{"formula": "Ra10Sr3Al4Cd2Ga6As20", "sg": "C2/m", "case": "at 300 K", "xc": "ML-r2SCAN+rVV10", "lattice thermal conductivity of a polycrystal with 100 nm grains [W/mK]": 0.7}
{"formula": "Co2O3H3Cl", "sg": "P1", "case": "at T = 300 K", "xc": "ML-r2SCAN+U", "lattice thermal conductivity of a polycrystal with 100 nm grains [W/mK]": 2.9}
{"formula": "SnGa6IO13F3", "sg": "Cm", "case": "at T = 300 K", "xc": "ML-DFT (r2SCAN)", "lattice thermal conductivity of a polycrystal with 100 nm grains [W/mK]": 3.8}
{"formula": "RuAl6La3Ba3O19", "sg": "P-31m", "case": "at T = 300 K", "xc": "ML-DFT (r2SCAN)", "lattice thermal conductivity of a polycrystal with 100 nm grains [W/mK]": 2.9}
{"formula": "TaAlZn2O6", "sg": "R3", "case": "at T = 300 K", "xc": "ML-r2SCAN+U", "lattice thermal conductivity of a polycrystal with 100 nm grains [W/mK]": 3.0}
{"formula": "CeGe2BrN5", "sg": "P31m", "case": "at T = 300 K", "xc": "ML-DFT (r2SCAN)", "lattice thermal conductivity of a polycrystal with 100 nm grains [W/mK]": 6}
{"formula": "AlHgGd3S7", "sg": "Cm", "case": "at T = 300 K", "xc": "ML-DFT (r2SCAN)", "lattice thermal conductivity of a polycrystal with 100 nm grains [W/mK]": 0.8}
{"formula": "Y2CaO5", "sg": "Pnma", "case": "at 300 K", "xc": "ML-r2SCAN+U", "lattice thermal conductivity of a polycrystal with 100 nm grains [W/mK]": 3.4}
{"formula": "Sr2LaTaO6", "sg": "P21/c", "case": "at 300 K", "xc": "ML-DFT (r2SCAN)", "lattice thermal conductivity of a polycrystal with 100 nm grains [W/mK]": 1.7}
{"formula": "ordered Mg0.2Cd0.8Se", "sg": "R3m", "case": "at T = 300 K", "xc": "ML-r2SCAN+rVV10", "lattice thermal conductivity of a polycrystal with 100 nm grains [W/mK]": 2.6}
{"formula": "BaBr2", "sg": "Pnma", "case": "at T = 300 K", "xc": "ML-DFT (r2SCAN)", "lattice thermal conductivity of a polycrystal with 100 nm grains [W/mK]": 0.6}
{"formula": "WMoTe2Se2", "sg": "P-6m2", "case": "at 300 K", "xc": "ML-r2SCAN+rVV10", "lattice thermal conductivity of a polycrystal with 100 nm grains [W/mK]": 11}
{"formula": "VAgSeO6", "sg": "P21/c", "case": "at T = 300 K", "xc": "ML-DFT (r2SCAN)", "lattice thermal conductivity of a polycrystal with 100 nm grains [W/mK]": 1.4}
{"formula": "MnLuLaSiO6", "sg": "R3", "case": "at T = 300 K", "xc": "ML-r2SCAN+U", "lattice thermal conductivity of a polycrystal with 100 nm grains [W/mK]": 2.5}
{"formula": "Cr2GeO5", "sg": "I41/amd", "case": "at T = 300 K", "xc": "ML-r2SCAN+U", "lattice thermal conductivity of a polycrystal with 100 nm grains [W/mK]": 13}
{"formula": "Mg2BTaO6", "sg": "R3", "case": "at T = 300 K", "xc": "ML-DFT (r2SCAN)", "lattice thermal conductivity of a polycrystal with 100 nm grains [W/mK]": 5}
{"formula": "Sr2SiS4", "sg": "P21/m", "case": "at T = 300 K", "xc": "ML-r2SCAN+rVV10", "lattice thermal conductivity of a polycrystal with 100 nm grains [W/mK]": 0.9}
{"formula": "BiMnGeS4", "sg": "I-4", "case": "at T = 300 K", "xc": "ML-DFT (r2SCAN)", "lattice thermal conductivity of a polycrystal with 100 nm grains [W/mK]": 0.8}
{"formula": "VAlCa2O6", "sg": "P21/c", "case": "at T = 300 K", "xc": "ML-DFT (r2SCAN)", "lattice thermal conductivity of a polycrystal with 100 nm grains [W/mK]": 4}
{"formula": "La3Cu3Sb4", "sg": "I-43d", "case": "at 300 K", "xc": "ML-DFT (r2SCAN)", "lattice thermal conductivity of a polycrystal with 100 nm grains [W/mK]": 1.8}
{"formula": "TlLaW2O8", "sg": "P2", "case": "at 300 K", "xc": "ML-DFT (r2SCAN)", "lattice thermal conductivity of a polycrystal with 100 nm grains [W/mK]": 1.1}
{"formula": "Cu2SeO6", "sg": "P-1", "case": "at T = 300 K", "xc": "ML-r2SCAN+rVV10", "lattice thermal conductivity of a polycrystal with 100 nm grains [W/mK]": 6}
{"formula": "LaGeSe3", "sg": "R-3", "case": "at T = 300 K", "xc": "ML-r2SCAN+rVV10", "lattice thermal conductivity of a polycrystal with 100 nm grains [W/mK]": 1.1}
{"formula": "Li6Na2KB3N6", "sg": "Pmm2", "case": "at T = 300 K", "xc": "ML-DFT (r2SCAN)", "lattice thermal conductivity of a polycrystal with 100 nm grains [W/mK]": 2.1}
{"formula": "Zn2RaBaF8", "sg": "P21", "case": "at T = 300 K", "xc": "ML-DFT (r2SCAN)", "lattice thermal conductivity of a polycrystal with 100 nm grains [W/mK]": 0.8}
{"formula": "Sn2MgSrO6", "sg": "R3", "case": "at T = 300 K", "xc": "ML-DFT (r2SCAN)", "lattice thermal conductivity of a polycrystal with 100 nm grains [W/mK]": 3.7}
{"formula": "WFeGe", "sg": "F-43m", "case": "at 300 K", "xc": "ML-DFT (r2SCAN)", "lattice thermal conductivity of a polycrystal with 100 nm grains [W/mK]": 17}
{"formula": "SnRa2O2Se2", "sg": "C2/m", "case": "at T = 300 K", "xc": "ML-DFT (r2SCAN)", "lattice thermal conductivity of a polycrystal with 100 nm grains [W/mK]": 1.8}
{"formula": "ZnSc2Te4", "sg": "P63mc", "case": "at 300 K", "xc": "ML-DFT (r2SCAN)", "lattice thermal conductivity of a polycrystal with 100 nm grains [W/mK]": 1.9}
{"formula": "Na8Fe2O7", "sg": "P21/c", "case": "at 300 K", "xc": "ML-r2SCAN+U", "lattice thermal conductivity of a polycrystal with 100 nm grains [W/mK]": 2.0}
{"formula": "PtLuSb", "sg": "F-43m", "case": "at T = 300 K", "xc": "ML-DFT (r2SCAN)", "lattice thermal conductivity of a polycrystal with 100 nm grains [W/mK]": 5}
{"formula": "ordered In5Te1.5Se1.5P3", "sg": "R3", "case": "at T = 300 K", "xc": "ML-r2SCAN+rVV10", "lattice thermal conductivity of a polycrystal with 100 nm grains [W/mK]": 2.4}